Surrogate-model predictions

H-phase Ti$_2$AlN (0001) grown on monoclinic MgGeO$_3$ (110) | surrogate r²SCAN+rVV10 (remark: this method failed a lab check: work of separation) | ideal work of separation (W$_{sep}$): 3.2 J m⁻²
Fm-3m Rh2P(100) on Fm-3m RbF(100) | surrogate r²SCAN+rVV10 (remark: this method failed a lab check: work of separation) | ideal work of separation (W$_{sep}$): 0.6 J m⁻²
Ta$_2$Si (112) (CuAl2 structure) with a Cd (0001) overlayer | surrogate r²SCAN+rVV10 (remark: this method has passed no lab check, and failed one on pairs that react) | separation work: 2.1 J m⁻²
I4/mmm Pt2Si(112) on P63/mmc InGaO3(0001) | surrogate r²SCAN+rVV10 (remark: this method failed a lab check: work of separation) | ideal work of separation (W$_{sep}$): 1.3 J m⁻²
cubic CoSi$_2$ (111) grown on cubic AlP (111)B | surrogate r²SCAN+rVV10 (remark: this method failed a lab check: work of separation) | ideal work of separation (W$_{sep}$): 1.8 J m⁻²
A15 Cr$_3$Si (110) grown on WC-type ZrTe (10$\bar{1}$1) | surrogate r²SCAN+rVV10 | ideal work of separation (W$_{sep}$): 3.5 J m⁻²
orthorhombic Ti$_3$B$_4$ (001) grown on tetragonal WSi$_2$ (001) | surrogate r²SCAN+rVV10 | ideal work of separation (W$_{sep}$): 3.8 J m⁻²
face-centered cubic Th (111) grown on orthorhombic Sr$_2$Si (100) | surrogate r²SCAN+rVV10 (remark: this method failed a lab check: work of separation) | ideal work of separation (W$_{sep}$): 1 J m⁻²
tetragonal Sr$_2$ZnN$_2$ (001) grown on cubic SrS (100) | surrogate r²SCAN+rVV10 | ideal work of separation (W$_{sep}$): 0.5 J m⁻²
orthorhombic K$_2$Se$_3$ (010) grown on rhombohedral NaLuS$_2$ (10$\bar{1}$4) | surrogate r²SCAN+rVV10 | ideal work of separation (W$_{sep}$): 0.5 J m⁻²
Pm-3n Nb3Pt(111) on P63/mmc Tm(10-11) | surrogate r²SCAN+rVV10 | ideal work of separation (W$_{sep}$): 3.7 J m⁻²
hexagonal Be (0001) grown on tetragonal Nb$_3$B$_2$ (111) | surrogate r²SCAN+rVV10 | ideal work of separation (W$_{sep}$): 4 J m⁻²